ML estimates (not simulated directly)

We ran ML-r²SCAN+rVV10 on melt-quenched amorphous Ta–Pb–O (27.9 at.% Ta, 1.2 at.% Pb and 70.9 at.% O) (remark: a learned potential made the glass) and found that its elastic modulus is 88 GPa.